Output of a DFT surrogate for materials that may not exist (not simulated directly):

We ran ML-r2SCAN with HSE06 band edges on the Au$_{2}$Bi/BeTe (001) metal-semiconductor junction (remark: this method failed a lab check) and found that its Schottky barrier to the conduction band is 1.90 eV.

When the Ta$_{3}$Au/GaN (0001) metal-semiconductor junction is calculated with ML-r2SCAN with HSE06 band edges (remark: this method failed a lab check), the Schottky barrier to the conduction band is 0.41 eV.

We ran ML-r2SCAN with HSE06 band edges on Ta3Sn on Si(001), with segregated Ti (remark: this method failed a lab check) and found that its Schottky barrier to the conduction band is 0.40 eV.

We ran ML-r2SCAN with HSE06 band edges on the LaOs$_{2}$/AlSb (110) metal-semiconductor junction (remark: this method failed a lab check) and found that its Schottky barrier to the conduction band is 0.73 eV.

When the HfRu/Si (111) metal-semiconductor junction, with Sn segregation is calculated with ML-r2SCAN with HSE06 band edges (remark: this method failed a lab check), the Schottky barrier to the conduction band is 0.43 eV.

We ran ML-r2SCAN with HSE06 band edges on the ScPt/SiGe (110) metal-semiconductor junction (remark: this method failed a lab check) and found that its Schottky barrier to the conduction band is 0.57 eV.

When the NbPtSi/Si (001) metal-semiconductor junction, with Ca segregation is calculated with ML-r2SCAN with HSE06 band edges (remark: this method failed a lab check), the Schottky barrier to the conduction band is 0.42 eV.

We ran ML-r2SCAN with HSE06 band edges on the ScRu/ZnO (0001) metal-semiconductor junction (remark: this method failed a lab check) and found that its Schottky barrier to the conduction band is -0.65 eV.